Rough figures, taken from calculations and perturbed at random

Crystal	Space group	Case	Method	Result
Si3N4	P63/m, No. 176	interstitial Mg diffusion, β-phase, 2+ charge state	approximate HSE	migration energy barrier along the [0 0 1] direction 0.17 eV
SiC	F-43m, No. 216	interstitial Co diffusion, 3C, 1+ charge state, unpaired electrons: 2	approximate r²SCAN	ΔEm for 3D migration 2.4 eV
ZnO	P63mc, No. 186	Sn–vacancy pair moving on the Zn sublattice, wurtzite, neutral charge state	approximate r²SCAN	energy barrier for migration within the (0 0 1) plane 1.13 eV
SnO2	P42/mnm, No. 136	interstitial Mn diffusion, rutile, 3+ charge state, unpaired electrons: 4	approximate r²SCAN	migration energy barrier along the [0 0 1] direction 0.96 eV